Machine-learning estimates, not calculations

Task: estimate the ML-estimated r2SCAN+rVV10 result for C2/c SrGa<sub>4</sub>O<sub>7</sub>(100) with a Pnma Mg<sub>2</sub>SiO<sub>4</sub>(100) overlayer.
Answer: work of separation 1.84 J/m2